## Zr₄SnP₂Te (space group P6̄m2)
ML-r2SCAN results
daylight through a 10 nm film: 28.8 %

## Pt-Cu-Sn compound Pt₂CuSn₄ (space group R3̄m)
ML-r2SCAN+rVV10 results
daylight through a 10 nm film: 20.6 %